Machine-learning estimates, not calculations

crystal; method; remark; W_sep [J/m^2]
Pb (001)/HfO2 (101) (tetragonal zirconia type) stack; estimated r2SCAN+rVV10; this method failed a lab check: a work of adhesion's change between two substrates; 0.44
BaPbO3 (121) [Imma]/CsCl (110) [Pm-3m]; estimated r2SCAN+rVV10; -; 0.52
PdCoO2 (0001) [R-3m]/SiSe2 (100) [Ibam]; estimated r2SCAN+rVV10; this method failed a lab check: work of separation; 2.01
Fm-3m Al(110) on P4mm PbTiO3(210); estimated r2SCAN+rVV10; this method failed a lab check: work of separation; 1.53
Hf (0001)/TiAl-terminated antiperovskite-type Ti3AlN (111) stack; estimated r2SCAN+rVV10; this method has passed no lab check, and failed one on pairs that react; 3.95
TmTl (111) [Pm-3m]/BN (0001) [P63/mmc]; estimated r2SCAN+rVV10; this method failed a lab check: work of separation; 0.54
Hf (0001) [P63/mmc]/CuAu3 (100) [Pm-3m]; estimated r2SCAN+rVV10; -; 4.36
C (100) [Fd-3m]/BaS3 (001) [P-421m]; estimated r2SCAN+rVV10; -; 1.61